crystal; method; remark; valence-band edge of In0.875Ga0.125As above that of In0.625Al0.25Ga0.125As0.75Sb0.25 [eV]
Ga0.125In0.875As/In0.625Al0.25Ga0.125As0.75Sb0.25, coherently strained to (001)-oriented GaAs0.6875Sb0.3125; ML-HSE06 + spin-orbit coupling; this method failed a lab check; -0.16